Surrogate-model predictions

| crystal | space group | system | method | remark | result |
|---|---|---|---|---|---|
| α-Al2O3 | R-3c, No. 167 | fluorine at an interstitial site paired with nitrogen at an interstitial site | estimated DFT-HSE06 | shallow levels aren't counted | transition level above valence band (-1/-2) 4.12 eV |
| HfSiO4 | I41/amd | N on O's site next to Ti on Hf's site | ML-estimated DFT-HSE06 | - | binding energy (positive if they attract) (N_O(+2) + Ti_Hf(0) → N_O–Ti_Hf(+2)) 0.64 eV |
| wurtzite AlN | P63mc | vacancy of N next to interstitial Na | ML-predicted DFT-HSE06 | - | binding energy (positive if they attract) (between neutral defects) 2.86 eV |
| Si | Fd-3m | Be migration by the interstitial mechanism, diamond-cubic, charge 0 | ML-predicted DFT-HSE06 | - | migration barrier 0.66 eV |